Machine-learning estimates, not calculations

At the ML-HSE06 level, the 1NN complex of B on the Hf sublattice with S on the O sublattice in monoclinic HfO2 shows a complex binding energy, B_Hf(-2) + S_O(0) → B_Hf–S_O(-2) of 1.85 eV.